Surrogate-model predictions

4H-SiC, +3 state of C-site Mo with an adjacent C vacancy / ML-estimated HSE06 / migration enthalpy 5.61 eV
GaN (space group P63mc), interstitial hydrogen diffusion, wurtzite, charge -1 / ML-predicted HSE06 / activation energy for migration 1.68 eV
GeO2, Pd_i in charge state +1, α-quartz / ML-predicted HSE06 / energy barrier for diffusion (excluding formation) 0.46 eV
BN (space group P63/mmc), Cu_int, q = +2, hexagonal / ML-predicted HSE06 / migration barrier 0.25 eV
Sc2O3, S_int [0], bixbyite / ML-predicted HSE06 / migration barrier 1.42 eV
Al2O3, As interstitial in charge state 0, corundum / ML-estimated HSE06 / migration barrier 1.62 eV
zircon, ZrSiO4, 0 state of As_i / ML-estimated r2SCAN / migration barrier 0.52 eV
WC-type TaN, Na substituting N and migrating via a N vacancy / ML-r2SCAN / migration energy 4.24 eV
GaP (space group F-43m), W hopping via vacancies, zinc-blende, on Ga's site, paired with a vacancy of Ga, charge -2 / surrogate r2SCAN / activation energy for migration 2.44 eV
LaAlO3 (space group R-3c), Hf_int with charge +4, rhombohedral / surrogate HSE06 / rate-limiting migration barrier 2.69 eV
MgO (space group Fm-3m), vacancy-mediated C diffusion, rock-salt, on O's site, paired with a vacancy of O, charge +2 / ML-HSE06 / migration barrier 2.87 eV
Ga2O3, N(i), q = -1, β-phase / ML-estimated r2SCAN / hopping barrier for long-range diffusion 1.31 eV
Rh, Zr on Rh moving with a neighbouring V_Rh, fcc / surrogate r2SCAN / hopping barrier for long-range diffusion 1.87 eV
In2O3 (space group Ia-3), Lu on the In site paired with a In vacancy, q = -3, bixbyite / ML-estimated r2SCAN / migration barrier 2.53 eV
CdTe (space group F-43m), Ti migration by the vacancy mechanism, zinc-blende, on Cd's site, paired with a vacancy of Cd, charge 0 / surrogate r2SCAN / migration energy 1.38 eV
Si (space group Fd-3m), diffusing W interstitials carrying total charge 0, diamond-cubic / ML-predicted r2SCAN / energy barrier for diffusion (excluding formation) 1.97 eV